# Approximate values from a learned model for possibly hypothetical materials

We ran ML-r2SCAN+rVV10 on NiAl(110) on RuB2(210) (ruthenium diboride structure) (remark: this method failed a lab check) and found that its separation work is 3.11 J/m².
We ran ML-hybrid DFT (HSE06) on Ac1 Mn2 O6 Tl1 (space group Imm2, no. 44) and found that its estimated band gap is 0.00 eV.
When single-layer SnS<sub>2</sub> in contact with Sc(0001) is calculated with ML-r2SCAN+rVV10 with HSE06 band edges (remark: this method failed a lab check), the Schottky barrier height for electrons is 0.87 eV.
We ran ML-r2SCAN with HSE06 band edges on the Ca<sub>2</sub>N/AlGaN<sub>2</sub>(0001) metal-semiconductor junction (remark: this method failed a lab check) and found that its Schottky barrier height for electrons is 0.96 eV.